Estimates only: a machine-learned model predicted what each named method would give, and no value below is a calculation or measurement. Some random noise has been added.

In the ML-HSE06 description of a vacancy whose nearest neighbours include one Bi and two As in Ge (Fd-3m), the total complex binding energy (summed formation energies of the neutral constituents minus that of the neutral cluster) is 4.79 eV.
System: silicon containing a single Re atom replacing Si and a single Pd interstitial as nearest neighbours; functional: ML-HSE06; defect binding energy (pair and separate parts all uncharged, positive means bound): about 2.18 eV.
The value we adopt for the ML-HSE06 neutral-interstitial binding energy of an extra Pt atom between lattice sites added to the vacancy-centred BV cluster in Ge (Fd-3m) is 4.3 eV.
Q: What is the ML-HSE06 interstitial detachment energy (cost of moving the added interstitial far from the cluster, all species neutral) for interstitial Nb trapped by the vacancy-dopant cluster Se2V in silicon? A: 1.83 eV.
Here the interstitial binding energy (relative to the existing neutral cluster and a distant neutral interstitial, positive if bound) for interstitial Zr held at a cluster of two Se substituted next to a vacancy in silicon is given by ML-HSE06 as 2.65 eV.
Estimated interstitial trapping energy for interstitial B trapped by a vacancy whose nearest neighbours include one As in Si (Fd-3m) (remark: all defects neutral) (ML-HSE06): 7.1 eV.
Applied to Mo occupying one Ge site as a nearest neighbour of Mn substituting for Ge in germanium, ML-HSE06 gives the neutral-pair binding energy (positive when the pair is more stable than its separate neutral parts) as 1.82 eV.
The ML-HSE06 result for the pair binding energy of a pair of adjacent defects in Si (Fd-3m) comprising Li at an interstitial site and substitutional Pd (remark: all defects neutral) is about 1.3 eV.
Based on ML-HSE06, the binding energy for an extra Ag atom between lattice sites and one Li atom in an interstitial position on neighbouring sites in Ge (remark: all defects neutral) is estimated at 0.9 eV.
This section concerns Sn at a site normally held by Ge as a nearest neighbour of Fe at an interstitial site in SiGe, ordered as zinc blende (the real alloy is random), whose neutral-pair binding energy (positive when the pair is more stable than its separate neutral parts) in ML-HSE06 is about -0.1 eV.
ML-HSE06 | the Ni_i defect trapped by the dopant-decorated vacancy GaV in Ge (Fd-3m) (remark: all defects neutral) | incremental interstitial binding energy | 3.22 eV
Question: For the complex formed when one Au atom in an interstitial position joins a vacant site bordered by three B in substitutional positions in Si (Fd-3m), what is the interstitial detachment energy (cost of moving the added interstitial far from the cluster, all species neutral) in ML-HSE06? Answer: 4.8 eV.
